{"formula": "IrGe₄ (101̄1) (P3₁21) on iron diselenide (001) (Pnnm)", "xc": "ML-r²SCAN+rVV10", "remark": "this method failed a lab check", "work of separation [J/m²]": 1.50}
{"formula": "Pm-3m LaZn(100) on P3221 SiO2(01-11)", "xc": "ML-r²SCAN+rVV10", "remark": "this method failed a lab check", "work of separation [J/m²]": 2.32}
{"formula": "Ni₃Sn₄ (001) (C2/m) on InGaP₂ (100) (P4̄m2) [zincblende (110)]", "xc": "ML-r²SCAN+rVV10", "remark": "this method failed a lab check", "work of separation [J/m²]": 1.28}
{"formula": "tungsten disulfide (0001) (P6₃/mmc) on copper (111) (Fm3̄m)", "xc": "ML-r²SCAN+rVV10", "remark": "this method failed a lab check", "work of separation [J/m²]": 0.97}
{"formula": "Pa-3 PtP2(110) on Pa-3 MgSe2(100)", "xc": "ML-r²SCAN+rVV10", "remark": "this method failed a lab check", "work of separation [J/m²]": 0.99}
{"formula": "strontium germanate (101̄) (C2/c) on AlInN₂ (010) (Pmc2₁) [wurtzite (10-10)], lattice match 2", "xc": "ML-r²SCAN+rVV10", "remark": "this method failed a lab check", "work of separation [J/m²]": 1.20}
{"formula": "gallium oxide (101̄1) (R3̄c) on Rb₂PtC₂ (112̄0) (P3̄m1), lattice match 2", "xc": "ML-r²SCAN+rVV10", "remark": "this method failed a lab check", "work of separation [J/m²]": 1.12}
{"formula": "SrBiO₃ (010) (P2₁/c) on gallium antimonide (100) (F4̄3m)", "xc": "ML-r²SCAN+rVV10", "remark": "this method failed a lab check", "work of separation [J/m²]": 1.68}